Surrogate-model predictions

At the ML-estimated r2SCAN+rVV10 level, TaN(11-20) (P-6m2) deposited on Cd(0001) shows an interface separation energy of 1.92 J/m2. According to ML-estimated r2SCAN+rVV10, HgIn(10-14) deposited on NiS(10-11) has an interface separation energy of 1.52 J/m2. According to ML-estimated r2SCAN+rVV10, SrTl(111) deposited on ferroelectric orthorhombic ZrO2(210) (remark: this method failed a lab check: work of separation) has an interface separation energy of 1.45 J/m2. According to ML-estimated r2SCAN+rVV10, TmTl(111) deposited on CuTe(001) has an interface separation energy of 1.54 J/m2. At the ML-estimated r2SCAN+rVV10 level, RbBr(100) deposited on Sc4C3(100) shows an interface separation energy of 0.72 J/m2. According to ML-estimated r2SCAN+rVV10, In(110) deposited on TiGa3(101) has an interface separation energy of 1.83 J/m2. According to ML-estimated r2SCAN+rVV10, Hf5Te4(110) deposited on Ra(100) has an interface separation energy of 0.71 J/m2. According to ML-estimated r2SCAN+rVV10, La(001) deposited on anatase-structured TiO2(101) (remark: this method failed a lab check: a work of adhesion's change between two substrates) has a work of interfacial separation per unit area of 2.08 J/m2.